Surrogate-model predictions for known or invented materials (not simulated directly)

## Na₂O(111) (antifluorite type) covered by Nb(110)
ML-r²SCAN+rVV10 results
remark: this method failed a lab check
work of separation: 0.5 J/m²

## Cd(101̄0)–ML PtTe₂ interface
ML-r²SCAN+rVV10 with HSE06 band edges results
remark: this method failed a lab check
Schottky barrier Φ_n: 0.7 eV

## bilayer TaCoTe₄
ML-r²SCAN+rVV10 results
remark: this method failed a lab check
work of separation: 0.36 J/m²

## orthorhombic CdAsP (space group I2₁2₁2₁)
ML-r²SCAN results
CBM effective mass: 0.26 m₀

## CBr3N3O2 (space group Pmmn)
ML-r²SCAN+U+rVV10 results
remark: without LO-TO splitting
highest phonon wavenumber at q = 0 (without LO–TO splitting): 2025 cm⁻¹

## (331)-oriented cubic Ru₂HfSi surface (space group Fm3̄m)
ML-r²SCAN results
γ_surf: 2.7 J/m²

## monoclinic TiMnAlInTe₆ (space group C2/m)
ML-HSE06 results
predicted electronic band gap: 0.3 eV

## Zr-terminated CaZrO₃(010) (orthorhombic perovskite type) covered by Pd(111)
ML-r²SCAN+rVV10 with HSE06 band edges results
Schottky barrier Φ_n: 2.9 eV

## monoclinic MgTa₂O₆ (magnesium ditantalate) (space group C2/c), magnesium vacancy diffusion, ion charge: 2, path: the easiest
ML-HSE06 on a learned potential's paths results
migration barrier: 1.8 eV

## tetragonal MnRu₂Zn₅ (space group I4/mmm)
ML-r²SCAN results
free-carrier plasma frequency: 3.8 eV

## trigonal RbSc₁₅Te₁₆ (space group P3̄m1)
ML-r²SCAN results
predicted electronic band gap: 0.0 eV

## bilayer Hf5MnBr2
ML-r²SCAN+rVV10 results
remark: this method failed a lab check
work of separation: 0.40 J/m²

## monoclinic Rb₂Cd₂Si₂O₇ (space group C2/c)
ML-r²SCAN+U and PBEsol+U results
low-frequency dielectric constant: 8

## a-Hf₁₅Si₁₄Ti₄.₃O₆₆.₇
ML-r²SCAN+rVV10 results
remark: a learned potential made the glass
density: 5.5 g/cc

## cubic SrS(100)/B3 AlSb(111)A, lattice match 4
ML-r²SCAN+rVV10 with HSE06 band edges results
valence band offset ΔE_v (positive if lower in AlSb): -2.4 eV

## tetragonal Sr₂PtAl₇ (space group P4̄m2)
ML-r²SCAN results
free-carrier plasma frequency: 4.4 eV